(1 0 2)-oriented PbIn<sub>4</sub>Te<sub>3</sub> surface in I4/mcm, #140
functional: ML-r2SCAN+rVV10
work function: 4.2 eV